Estimated by a model fitted to DFT

ML-r²SCAN+rVV10 gives Pca21 HfO2(110) on Fm-3m Cs2TeCl6(110) a work of separation of 0.41 J/m².
ML-r²SCAN+rVV10 gives Fm-3m YB12(111) on Pnnm NiSb2(010) a work of separation of 1.73 J/m².